Predictions of a model fitted to DFT for known or invented materials (not calculations).

With ML-r2SCAN+rVV10, we obtain for a film of InVO4(010) [Cmcm] on YN(100) [Fm-3m] (remark: this method failed a lab check) a work of separation of 1.00 J/m².

Calculations on Pb(001) on top of C-ended MoC(0001) with ML-r2SCAN+rVV10 (remark: this method failed a lab check) yield a work of separation of 2.25 J/m².

Calculations on amorphous Si52Mg48 oxynitride with 30% N with ML-r2SCAN+rVV10 (remark: a learned potential made the glass) yield a formation energy of -2.40 eV/atom.

With ML-r2SCAN, we obtain for Ca3V2N3(001) surface (I4/mmm) a surface energy of 0.59 J/m2.